Rough figures, taken from calculations and perturbed at random

According to approximate HSE06, Al interstitial migration in anatase TiO2 [I41/amd] (q=+3) has a ΔEm for 3D migration of 0.88 eV.
According to approximate HSE06, the complex formed by interstitial N and a substitutional F impurity at the C site (N_i–F_C) in 4H-SiC (remark: F_C–N_i can rearrange into a lower defect; N_i can rearrange into a lower defect) has a binding energy Eb (> 0 is attractive) for Fermi energy at the conduction band edge of 2.24 eV.
According to approximate HSE06, Fe on Ga's site next to In on Ga's site in beta-Ga2O3 [C2/m] has a (0/+1) defect level above the top of the valence band of 0.86 eV.
At the approximate HSE06 level, N on O's site next to N on O's site in HfO2 [Pca21] shows a (+2/+3) defect level above the top of the valence band of 1.98 eV.
At the approximate HSE06 level, Ge on Si's site next to interstitial Cu in diamond cubic Si [Fd-3m] shows a binding energy Eb (> 0 is attractive) for Ge_Si^0 + Cu_i^+1 -> (Ge_Si–Cu_i)^+1 of 0.15 eV.
According to approximate HSE06, the complex formed by interstitial Cu and a substitutional Mg impurity at the Al site (Cu_i–Mg_Al) in α-Al2O3 [R-3c] (remark: the host may rearrange around Mg_Al–Cu_i(-2); Mg_Al–Cu_i can rearrange into a lower defect; the host may rearrange around Cu_i(-1)) has a binding energy Eb (> 0 is attractive) for Mg_Al^-1 + Cu_i^-1 -> (Mg_Al–Cu_i)^-2 of -0.07 eV.
At the approximate HSE06 level, the complex formed by interstitial H and a substitutional O impurity at the N site (H_i–O_N) in hexagonal BN shows a binding energy Eb (> 0 is attractive) for O_N^+1 + H_i^-1 -> (O_N–H_i)^0 of 2.54 eV.
According to approximate HSE06, the complex formed by a substitutional Sr impurity at the Zr site and a substitutional La impurity at the Zr site (SrZr–LaZr) in monoclinic ZrO2 [P21/c] (remark: the host may rearrange around La_Zr–Sr_Zr(-1); the host may rearrange around Sr_Zr(0)) has a binding energy Eb (> 0 is attractive) for La_Zr^-1 + Sr_Zr^0 -> (La_Zr–Sr_Zr)^-1 of 0.53 eV.